Estimated by a model fitted to DFT

| formula | system | theory | remark | result |
|---|---|---|---|---|
| monoclinic HfO2 | 1NN complex of As substituting for O with W at a site normally held by Hf | surrogate HSE06 | shallow levels aren't counted | +7/+5 thermodynamic level (from VBM) 1.31 eV |
| 4H-SiC | complex of an Al_C substitution and a F_i interstitial | ML-predicted HSE06 | shallow levels aren't counted | energy of the +1/0 transition above the valence band top 1.29 eV |